Task: estimate the ML-r2SCAN result for Ga4B6O15 (R3) (at 300 K).
Answer: isotopically pure lattice thermal conductivity 7.8 W/(m K)

Task: estimate the ML-r2SCAN+rVV10 result for SnCdK2GeS6 (R-3m).
Answer: mean lattice thermal conductivity with one isotope of each element at 300 K by the Boltzmann equation in r2SCAN 1.96 W/(m K)

Task: estimate the ML-r2SCAN+U result for BaY2CoO5 (P21/c) (at 300 K).
Answer: isotopically pure lattice thermal conductivity 2.57 W/(m K)

Task: estimate the ML-r2SCAN+U result for RuMn2Ba3O9 (C2/m) (at 300 K).
Answer: isotopically pure lattice thermal conductivity 3.9 W/(m K)

Task: estimate the ML-r2SCAN result for TiCu2S3 (I4_122) (at 300 K).
Answer: isotopically pure lattice thermal conductivity 2.23 W/(m K)

Q: What does ML-r2SCAN+rVV10 give for SnSe2S (P21/m) (temperature: 300)?
A: The mean lattice thermal conductivity with one isotope of each element at 300 K by the Boltzmann equation in r2SCAN is 1.36 W/(m K).

Q: What does ML-r2SCAN+rVV10 give for GaAuSrSe3 (P-1)?
A: The mean lattice thermal conductivity with one isotope of each element at 300 K by the Boltzmann equation in r2SCAN is 0.82 W/(m K).

Task: estimate the ML-r2SCAN result for Ti3SnO7 (P2_1/m).
Answer: mean lattice thermal conductivity with one isotope of each element at 300 K by the Boltzmann equation in r2SCAN 2.79 W/(m K)

Q: What does ML-r2SCAN+rVV10 give for MoSiP2S (P3m1) (at 300 K)?
A: The isotopically pure lattice thermal conductivity is 63 W/(m K).

Task: estimate the ML-r2SCAN result for ZnCdGeO4 (Pnma) (temperature: 300).
Answer: mean lattice thermal conductivity with one isotope of each element at 300 K by the Boltzmann equation in r2SCAN 3.4 W/(m K)

Task: estimate the ML-r2SCAN+rVV10 result for In2Al4Te6S3 (P1).
Answer: mean lattice thermal conductivity with one isotope of each element at 300 K by the Boltzmann equation in r2SCAN 3.5 W/(m K)

Task: estimate the ML-r2SCAN+U+rVV10 result for cesium trichlorochromate(II) (CsCrCl3) (C2/c) (at 300 K).
Answer: isotopically pure lattice thermal conductivity 0.71 W/(m K)

Task: estimate the ML-r2SCAN result for TiCuO3 (R3) (at 300 K).
Answer: isotopically pure lattice thermal conductivity 5.9 W/(m K)

Task: estimate the ML-r2SCAN result for VLiPO4 (Cmcm).
Answer: mean lattice thermal conductivity with one isotope of each element at 300 K by the Boltzmann equation in r2SCAN 14.7 W/(m K)

Q: What does ML-r2SCAN+U give for OsCu4Fe5O12 (P6_3/mmc) (at 300 K)?
A: The isotopically pure lattice thermal conductivity is 9.5 W/(m K).

Task: estimate the ML-r2SCAN result for Al4HgAs4Te (R3m).
Answer: mean lattice thermal conductivity with one isotope of each element at 300 K by the Boltzmann equation in r2SCAN 5.3 W/(m K)